# Output of a DFT surrogate

With ML-r²SCAN+U, we obtain for BiCu₄O₁₂TaTi₂ (P1) a predicted band gap of 1.55 eV.